Learned estimates of DFT results for materials that may not exist.

With ML-r2SCAN, we obtain for magnesium orthogermanate [P-3m1, trigonal] (at 300 K) a lattice thermal conductivity in 100 nm grains of 6 W/(m K). With ML-r2SCAN, we obtain for IrPS [Pca21] (at 300 K) a lattice thermal conductivity in 100 nm grains of 17 W/(m K). With ML-r2SCAN, we obtain for Sr4CdS5 [P3m1, trigonal] (at 300 K) a lattice thermal conductivity in 100 nm grains of 2.3 W/(m K). Calculations on ordered Mg0.125Cd0.875Be4S5 [Pc, monoclinic] (at 300 K) with ML-r2SCAN yield a lattice thermal conductivity in 100 nm grains of 4 W/(m K).